{"formula": "Ni2ScNbO6", "sg": "Pc", "case": "T = 300 K", "xc": "ML-r²SCAN+U", "median phonon scattering time for heat-carrying modes [ps]": 10.2}
{"formula": "ZnCdS2", "sg": "I4/mmm", "case": "at 300 K", "xc": "ML-r²SCAN+rVV10", "median phonon scattering time for heat-carrying modes [ps]": 21.5}
{"formula": "GaLiPF6", "sg": "P312", "case": "at 300 K", "xc": "ML-r²SCAN+U", "median phonon scattering time for heat-carrying modes [ps]": 1.28}
{"formula": "AgZn6Al17O32", "sg": "P-4m2", "case": "T = 300 K", "xc": "ML-DFT-r2SCAN", "median phonon scattering time for heat-carrying modes [ps]": 5.9}
{"formula": "BaPt4As6", "sg": "C2/c", "case": "T = 300 K", "xc": "ML-DFT-r2SCAN", "median phonon scattering time for heat-carrying modes [ps]": 39.7}
{"formula": "Ba2AlTaO6", "sg": "P21/c", "case": "at 300 K", "xc": "ML-DFT-r2SCAN", "median phonon scattering time for heat-carrying modes [ps]": 12.0}
{"formula": "CoNiSbO6", "sg": "P4_2nm", "case": "T = 300 K", "xc": "ML-r²SCAN+U", "median phonon scattering time for heat-carrying modes [ps]": 13.9}
{"formula": "GaO(OH)", "sg": "Pmn2_1", "case": "T = 300 K", "xc": "ML-r²SCAN+U", "median phonon scattering time for heat-carrying modes [ps]": 6.9}
{"formula": "AlGaSe3", "sg": "Cmc2_1", "case": "T = 300 K", "xc": "ML-r²SCAN+rVV10", "median phonon scattering time for heat-carrying modes [ps]": 23.4}
{"formula": "BiIn2GaS6", "sg": "P2_1/m", "case": "T = 300 K", "xc": "ML-r²SCAN+rVV10", "median phonon scattering time for heat-carrying modes [ps]": 18.0}
{"formula": "Al2MnHfO6", "sg": "I4/m", "case": "T = 300 K", "xc": "ML-r²SCAN+U", "median phonon scattering time for heat-carrying modes [ps]": 11.7}
{"formula": "KLuCr2O8", "sg": "P-3m1", "case": "T = 300 K", "xc": "ML-DFT-r2SCAN", "median phonon scattering time for heat-carrying modes [ps]": 1.86}